Machine-learning estimates, not calculations

ML-predicted r2SCAN+rVV10 predicts that orthorhombic CaSnO₃(100) grown on InGaSb₂(100) [zincblende (110)] has a work of separation W_sep of 0.81 J m⁻².